Estimates, from a fitted model

Columns: ML-estimated direct gap [eV]; ML-estimated H_V [GPa]; ML-estimated enthalpy of formation [eV/atom]
BiNO8W2 is 3.10 3.8 -1.6
GeO is 3.17 3.5 -1.4
Br12Co3Cs2Te is 2.53 0.9 -0.9
Y1.84Ga0.16O3 (space group C2/m) is 5.99 9 -3.8
Pr4Dy2O9 is 5.41 7.0 -3.8
CdCs2Se2 is 3.13 0.75 -1.2
AgO8P3 is 5.15 4.4 -2.1
GdS0.6Se0.4F (space group #62) is 3.23 4.2 -3.3
GeO0.61Te0.39 is 1.39 2.6 -0.79
Cd5B2.6Al0.4BrO9 is 3.67 4.8 -1.9
S4SbTl4 is 1.63 0.43 -0.37
Ca2N20Pt5Si9 is 2.93 13 -0.74
NaNi2O10P3 is 4.62 7.4 -2.2
MoS6Sr2Tb is 1.28 3.1 -1.8
Rb2AgBiBr6 is 2.64 0.66 -1.2
Nd5Zr3O16 is 5.18 9 -3.7
C4In4Si is 1.61 6.0 0.40
Fe2MoO5 is 1.63 5.0 -1.8
Ga18Li3Si2 is 1.04 4.2 -0.14
KH0.8Cl0.2 is 5.26 0.54 -0.72
Zn0.85Mn0.15In2Se4 is 1.79 2.0 -0.71
LaMoN3 is 1.91 9 -1.0
BaSi1.84Ge0.16 (space group Pnma) is 1.15 3.7 -0.49
C2Na2Rh is 1.30 3.6 0.06
ZnH8C2Cl2O2N4 is 6.49 0.9 -0.63
Mn2Ga1.7In0.3S5 is 2.02 2.8 -1.0
SnS0.2Se0.8 is 1.00 0.68 -0.47
K2HoGeAs3 is 1.31 2.9 -0.74
AlGaS4Zn is 4.06 3.9 -1.1
Cs2EuPt3Se6 (space group #69) is 0.97 1.9 -1.0
Cd0.68Zn0.32O is 2.21 4.0 -1.5
BiMg2O6Ta is 4.12 7.5 -2.6